Machine-learning estimates, not calculations

At the ML-predicted r2SCAN+rVV10 level, the cubic Fe₄N(110)/cubic TaC(100) interface shows a work of separation of 2.89 J/m².